# Properties predicted by machine learning for possibly hypothetical materials

ML-r2SCAN+rVV10 run on InMo3Re3Te6Se2 (R3), (13-41) slab finished: surface energy = 0.62 J/m2
ML-r2SCANh run on NdHfTaO6 (Pna21) finished: static dielectric constant = 23.6
ML-r2SCAN+rVV10 run on Tl2CaCeS4 (P2/m) finished: formation energy = -1.57 eV/atom
ML-r²SCAN run on Rb4Na8YGa3O12 (P-1) finished: formation energy = -1.92 eV/atom
ML-r2SCAN+U run on Ac3Mn8Tl3Ir3O26 (Imm2) finished: plasma frequency = 1.13 eV
ML-HSE06 with spin-orbit coupling where it matters, over all directions run on BeIn4P4Se (R3m) finished: mean electron effective mass = 0.134 m_e
ML-r²SCAN run on Tl2Sc3Zr2N4 (P-3m1), (01-11) surface finished: work function = 3.20 eV
ML-r2SCAN+rVV10 run on CoAl (110) deposited on TiSi-terminated Ti5Si3 (0001) (remark: this method failed a lab check) finished: work of separation = 3.44 J/m²
ML-r²SCAN run on 75.6SiO2–11.1La2O3–13.3TiO2 glass (mol%) (remark: a learned potential made the glass) finished: formation energy = -3.11 eV/atom
ML-r2SCAN with HSE06 band edges run on β-Ga2O3 (001) with a W overlayer (remark: this method failed a lab check) finished: electron barrier = 0.25 eV
ML-r²SCAN run on Cr2PdPt5 (C2/m) finished: predicted band gap = 0.00 eV
ML-r2SCAN+rVV10 run on single-layer BiOCl contacted by Pt3Sn (111) finished: unrelaxed work of separation = 0.34 J/m²
ML-r2SCAN with HSE06 band edges run on Na3Zn2SbO6 (C2/m), Zn vacancy, in the growth that favours it most (remark: further charges may be stable) finished: formation energy with Fermi level in mid gap = 2.07 eV
ML-r2SCAN, quasi-harmonic to first order run on Mn3Os (Pm-3n) finished: mean linear thermal expansion at 300 K by r2SCAN = 10.5 10⁻⁶/K
ML-r2SCAN+rVV10 run on V2AgS4 (2L) (remark: this method failed a lab check) finished: work of separation = 0.438 J/m²
ML-r²SCAN run on Zr2AlAs4PO14 (C2/c) finished: mean electron effective mass = 3.2 m_e